Estimated by a model fitted to DFT

With ML-estimated HSE06, we obtain for N on C's site next to Se on C's site in 4H-SiC (remark: shallow levels aren't counted) a ε(+3/+1) above the valence band maximum of 1.96 eV. With ML-estimated HSE06, we obtain for Ti on Hf's site next to interstitial H in monoclinic HfO2 a binding energy (positive if they attract) (Ti_Hf(-2) + H_i(-1) → Ti_Hf–H_i(-3)) of -0.36 eV.